{"formula": "Lu2Pd2S3O4", "sg": "Pbca", "xc": "ML-r2SCAN+rVV10", "elastic constant (C66) [GPa]": 44.3}
{"formula": "CoFe3Si4", "sg": "Pm", "xc": "ML-DFT (r2SCAN)", "elastic constant (C66) [GPa]": 158.7}
{"formula": "TaTiAlWC3", "sg": "P-1", "xc": "ML-DFT (r2SCAN)", "elastic constant (C66) [GPa]": 174.4}
{"formula": "Sc7SnS5 (scandium tin sulfide)", "sg": "Cmcm, no. 63", "xc": "ML-DFT (r2SCAN)", "elastic constant (C66) [GPa]": 72.5}
{"formula": "La2IrO6 (lanthanum iridium oxide)", "sg": "P21/c, no. 14", "xc": "ML-DFT (r2SCAN)", "elastic constant (C66) [GPa]": 42.9}
{"formula": "MgTlPd7Rh5W4", "sg": "Pm", "xc": "ML-DFT (r2SCAN)", "elastic constant (C66) [GPa]": 78.8}
{"formula": "C10Na10Cl2O2", "sg": "Cc, no. 9", "xc": "ML-r2SCAN+rVV10", "elastic constant (C66) [GPa]": 18.4}
{"formula": "SrCaGa6", "sg": "Imm2", "xc": "ML-r2SCAN+rVV10", "elastic constant (C66) [GPa]": 29.9}
{"formula": "SnGeS2", "sg": "Pmc21", "xc": "ML-r2SCAN+rVV10 and r2SCAN", "elastic constant (C66) [GPa]": 36.4}
{"formula": "intermetallic YRh5Al7", "sg": "Imm2, no. 44", "xc": "ML-DFT (r2SCAN)", "elastic constant (C66) [GPa]": 70.3}
{"formula": "intermetallic La2Mg4PtPd", "sg": "Amm2, no. 38", "xc": "ML-DFT (r2SCAN)", "elastic constant (C66) [GPa]": 51.0}
{"formula": "Mg2Sc3GeBr2", "sg": "Pmn21, no. 31", "xc": "ML-r2SCAN+rVV10", "elastic constant (C66) [GPa]": 37.5}
{"formula": "Zn3TeS2", "sg": "Cc, no. 9", "xc": "ML-r2SCAN+rVV10 and r2SCAN", "elastic constant (C66) [GPa]": 35.0}
{"formula": "Sr2Ni2Ge2O", "sg": "C2/m", "xc": "ML-DFT (r2SCAN)", "elastic constant (C66) [GPa]": 34.2}
{"formula": "MgNbB4 (magnesium niobium boride)", "sg": "Immm, no. 71", "xc": "ML-DFT (r2SCAN)", "elastic constant (C66) [GPa]": 225.6}
{"formula": "intermetallic HfSc2Ni", "sg": "Cmcm, no. 63", "xc": "ML-DFT (r2SCAN)", "elastic constant (C66) [GPa]": 38.2}
{"formula": "Ce7EuIn4Pt4", "sg": "Cmcm", "xc": "ML-DFT (r2SCAN)", "elastic constant (C66) [GPa]": 29.3}
{"formula": "intermetallic Ti2Al2Ag7Pb", "sg": "Cm, no. 8", "xc": "ML-DFT (r2SCAN)", "elastic constant (C66) [GPa]": 36.1}
{"formula": "NaSe", "sg": "Cm", "xc": "ML-r2SCAN+rVV10", "elastic constant (C66) [GPa]": 10.8}
{"formula": "La2Ge2BiTe3Se6", "sg": "P2", "xc": "ML-r2SCAN+rVV10", "elastic constant (C66) [GPa]": 17.3}
{"formula": "AgTaSnTe4 (silver tantalum tin telluride)", "sg": "Imma, no. 74", "xc": "ML-DFT (r2SCAN)", "elastic constant (C66) [GPa]": 14.3}
{"formula": "Hf2Li12BaN10O6", "sg": "P-1", "xc": "ML-r2SCAN+rVV10", "elastic constant (C66) [GPa]": 56.6}
{"formula": "MoON", "sg": "Pc", "xc": "ML-DFT (r2SCAN)", "elastic constant (C66) [GPa]": 167.6}
{"formula": "C8H8I2CoN2S2", "sg": "C2/c, no. 15", "xc": "ML-r2SCAN+rVV10", "elastic constant (C66) [GPa]": 6.8}